All values below are estimates from a machine-learned model of what the named method would give, not calculations or measurements. Some random noise has been added.

Our ML-estimated r2SCAN estimate of the solute segregation energy (energy with the dopant at its preferred interface site less that with it in the semiconductor) for substitutional C on the Si site at the buried interface of amorphous Zr0.7La0.3O1.85-covered Si(001) (remark: an idealized interface; a learned potential made the glass) is -1.3 eV.
According to ML-estimated HSE06, the defect-pair binding energy (all species neutral, positive for attraction) for an interstitial Zr atom with Au substituting for Ge as its nearest neighbour in Ge (Fd-3m) equals 1.73 eV.
Turning to a substitutional Be atom and an extra Ru atom between lattice sites on neighbouring sites in Ge (Fd-3m), the ML-estimated HSE06 neutral-state binding energy amounts to 1.6 eV.
Question: For Zn on a host lattice site at the interface that SiGe(001) forms with Rh2Ge (remark: an idealized interface), what is the dopant segregation energy (positive if the dopant prefers the semiconductor interior to every interface site) in ML-estimated r2SCAN? Answer: about -1.0 eV.
We consider the Pd interstitial at the interface that SiGe(001) forms with amorphous ScTaO4 (remark: an idealized interface; a learned potential made the glass), for which the ML-estimated r2SCAN segregation energy per atom (most stable interface position minus a position inside the semiconductor) is about -1.7 eV.
The short answer is that the ML-estimated HSE06 pair binding energy (neutral charge states, negative if unbound) for Bi occupying one Si site and vanadium on the Si sublattice in adjacent positions in the SiC (P63mc) lattice is 1.0 eV.
Going by ML-estimated HSE06, the neutral complex binding energy for the P_S substitutional defect paired with Na on the Mo sublattice at nearest-neighbour distance in monolayer MoS2 should be 1.0 eV.
If you need the interfacial work of separation for the Pd(111)/baddeleyite-type ZrO2(111) junction incorporating 7.1e14 N atoms per square centimetre (remark: this method failed a lab check: a work of adhesion's change between two substrates), ML-estimated r2SCAN+rVV10 gives 0.4 J/m2.
With the ML-estimated r2SCAN functional, the segregation energy (negative when the best interface site is more stable than a site inside the semiconductor) for the Cd/Ge(001) heterointerface hosting interstitial Mo (remark: an idealized interface) works out to about -1.90 eV.
The short answer is that the ML-estimated HSE06 defect-pair binding energy (all species neutral, positive for attraction) for a single Ta atom replacing Si as a nearest neighbour of an extra Au atom between lattice sites in silicon is 3.61 eV.
For the segregation energy (energy change on moving the dopant from inside the semiconductor to its most stable interface site) of the Ni3Ge/Ge(110) interface with a single Sc interstitial (remark: an idealized interface), ML-estimated r2SCAN yields about -2.4 eV.
The neutral-interstitial binding energy obtained with ML-estimated HSE06 for silicon containing an extra Cr atom between lattice sites attached to a vacancy with one C on neighbouring lattice sites is 3.7 eV.
Checked the ML-estimated HSE06 pair binding strength (energy by which the neutral pair lies below its separate neutral constituents) for Cu substituting for Hf next to an interstitial Li atom in HfO2 (Pca21) and got 5.2 eV.
The ML-estimated r2SCAN prediction for the dopant segregation energy of a substitutional As atom at the junction of NbB and Si(111) (remark: an idealized interface) is -0.6 eV.
Density functional theory with ML-estimated HSE06 puts the pair binding energy for a defect pair in hafnon, HfSiO4 with the V_O defect next to a single Sr atom replacing Hf (remark: all defects neutral) at about 7.3 eV.
